Crystal & Space group & Functional & Incompressibility [GPa] \\
\hline
La3YPt4 & P-1 & ML-PBEsol & 92 \\
Zr3CuZn2 & P4/mmm & ML-r²SCAN & 117 \\
Mo(SO4)2 & P-1 & ML-r2SCAN+U & 30 \\
Mg$_2$Mn$_4$In$_8$Ni$_6$W & P$\bar{3}$1m & ML-r²SCAN & 98 \\